{"compound": "amorphous Si24.9Ta10.7O40.6N23.9", "method": "an ML model of a learned potential", "mass per unit volume [g/cc]": 4.3}
{"compound": "rubidium potassium telluride RbKTe", "space_group": "Pnma", "method": "ML-hybrid DFT (HSE06)", "optical dielectric constant": 3.6}
{"compound": "KTaO3/NaTaO3 on AgTaO3(001)", "method": "an ML model of a dielectric-dependent hybrid + SOC", "remark": "this method failed a lab check", "ΔE_v (KTaO3 relative to NaTaO3) [eV]": 0.1}
{"compound": "copper magnesium gallium sulfide CuMgGaS3", "space_group": "I-42d", "system": "(105) facet", "method": "ML-r2SCAN+rVV10", "specific surface energy [J m-2]": 0.8}
{"compound": "CuYTeS", "space_group": "P21/c", "system": "Ni_Y defect", "method": "ML-r2SCAN with HSE06 band edges", "remark": "further charges may be stable", "(0/−) level relative to the valence band maximum [eV]": 0.2}
{"compound": "hafnium(10-10)/1L-h-BN", "method": "ML-r2SCAN+rVV10", "unrelaxed W_sep [J m-2]": 1.3}
{"compound": "Ti", "space_group": "Pm-3n", "system": "dilute limit of Ga doping", "method": "ML-DFT (r2SCAN)", "solution enthalpy referenced to the pure solute element [eV]": -1.3}
{"compound": "Cs3RbH12Br16", "space_group": "P2/m", "system": "(001) surface", "method": "ML-r2SCAN+rVV10", "E_vac − E_VBM [eV]": 6.9}
{"compound": "amorphous P-Al-O (cation ratio P:Al = 72:28)", "method": "ML-r2SCAN+rVV10", "remark": "a learned potential made the glass", "elastic modulus [GPa]": 58}
{"compound": "bilayer NiCl2O8", "method": "ML-r2SCAN+rVV10", "remark": "this method failed a lab check", "work of adhesion [J m-2]": 0.19}
{"compound": "rubidium magnesium hydride Rb3MgH5", "space_group": "I4/mcm", "method": "ML-DFT (r2SCAN)", "static k value": 8}
{"compound": "sodium antimonate/NaxAg1−xSbO3 (x = 0.5), strained to LSAT (001)", "method": "an ML model of a dielectric-dependent hybrid + SOC", "remark": "this method failed a lab check", "ΔE_c (Na0.5Ag0.5SbO3 relative to NaSbO3) [eV]": -0.6}